Machine-learning estimates, not calculations

{"compound": "Si₃Ge (112) [P4̄m2] [diamond structure (110)] covered by HfSi (110) [Pnma]", "method": "ML-predicted r2SCAN+rVV10", "remark": "this method failed a lab check: work of separation", "work of separation [J/m²]": 2.6}
{"compound": "Sr₂ZnN₂ (001) [I4/mmm] covered by CaTiO₃ (010) [Pnma]", "method": "ML-predicted r2SCAN+rVV10", "work of separation [J/m²]": 3}
{"compound": "Pd (111)–rutile-structured IrO₂ (100) interface", "method": "ML-predicted r2SCAN+rVV10", "remark": "this method has passed no lab check, and failed one on pairs that react", "work of separation [J/m²]": 2.4}
{"compound": "P6/mmm CoSn(0001) on Fm-3m Al(100)", "method": "ML-predicted r2SCAN+rVV10", "work of separation [J/m²]": 3.6}
{"compound": "Pnma CaSnO3(001) on P-62m CaP(10-10)", "method": "ML-predicted r2SCAN+rVV10", "work of separation [J/m²]": 1.8}
{"compound": "Ti₂GaC (0001) [P6₃/mmc] covered by Pt₂Si (112) [I4/mmm]", "method": "ML-predicted r2SCAN+rVV10", "work of separation [J/m²]": 4.8}
{"compound": "NaMgAs (001) [P4/nmm] covered by TaRu (110) [P4/mmm]", "method": "ML-predicted r2SCAN+rVV10", "remark": "this method failed a lab check: work of separation", "work of separation [J/m²]": 1.2}
{"compound": "Ga₂O₃ (100) [C2/m] covered by PtO₂ (100) [Pnnm]", "method": "ML-predicted r2SCAN+rVV10", "work of separation [J/m²]": 1.6}
{"compound": "RbSmO₂ (101̄4) [R3̄m] covered by ZrS₃ (001) [P2₁/m]", "method": "ML-predicted r2SCAN+rVV10", "work of separation [J/m²]": 0.6}
{"compound": "BaTe₃ (100) [P4̄2₁m] covered by Hf (101̄1) [P6₃/mmc]", "method": "ML-predicted r2SCAN+rVV10", "remark": "this method failed a lab check: work of separation", "work of separation [J/m²]": 2.9}
{"compound": "Co₂FeGa (111) [Fm3̄m] covered by Ru₅Si₃ (010) [Pbam]", "method": "ML-predicted r2SCAN+rVV10", "work of separation [J/m²]": 4.8}
{"compound": "NbAu₂ (101̄0) [P6/mmm] covered by Ta₃Al₂C (110) [P4₁32]", "method": "ML-predicted r2SCAN+rVV10", "work of separation [J/m²]": 4.7}
{"compound": "BiO₂ (100) [C2/c] covered by MoS₂ (0001) [R3m]", "method": "ML-predicted r2SCAN+rVV10", "work of separation [J/m²]": 0.2}
{"compound": "Nb(110) on LaGaO3(010) (orthorhombic perovskite structure)", "method": "ML-predicted r2SCAN+rVV10", "remark": "this method failed a lab check: a work of adhesion's change between two substrates", "work of separation [J/m²]": 3.4}
{"compound": "ScAl₃ (110) [Pm3̄m] covered by Be (101̄1) [P6₃/mmc]", "method": "ML-predicted r2SCAN+rVV10", "work of separation [J/m²]": 2.7}
{"compound": "Zr₅Te₄ (110) [I4/m] covered by Ni (100) [Fm3̄m]", "method": "ML-predicted r2SCAN+rVV10", "work of separation [J/m²]": 2.3}
{"compound": "YCo₅ (0001) [P6/mmm] covered by FeNi₃ (111) [Pm3̄m]", "method": "ML-predicted r2SCAN+rVV10", "work of separation [J/m²]": 4.4}
{"compound": "LiPd (101̄0) [P6̄m2] covered by CuAu₃ (110) [Pm3̄m]", "method": "ML-predicted r2SCAN+rVV10", "work of separation [J/m²]": 3}
{"compound": "W(110) on MgWO4(−111) (wolframite structure)", "method": "ML-predicted r2SCAN+rVV10", "remark": "this method failed a lab check: a work of adhesion's change between two substrates", "work of separation [J/m²]": 1.9}
{"compound": "BeTe (110) [F4̄3m] covered by GdTaO₄ (001) [P2/c]", "method": "ML-predicted r2SCAN+rVV10", "work of separation [J/m²]": 1.1}
{"compound": "La₂O₃ (011̄1) [P3̄m1] covered by TiO₂ (100) [P4₂/mnm]", "method": "ML-predicted r2SCAN+rVV10", "work of separation [J/m²]": 1.2}
{"compound": "NiAs (101̄0) [P6₃/mmc] covered by Pd₅B₂ (100) [C2/c]", "method": "ML-predicted r2SCAN+rVV10", "work of separation [J/m²]": 2.7}
{"compound": "P-3m1 Ag2F(01-11) on P42/mnm IrO2(100)", "method": "ML-predicted r2SCAN+rVV10", "work of separation [J/m²]": 1.9}
{"compound": "AgLaOS (102) [P4/nmm] covered by SrMg (100) [Pm3̄m]", "method": "ML-predicted r2SCAN+rVV10", "remark": "this method failed a lab check: work of separation", "work of separation [J/m²]": 1.5}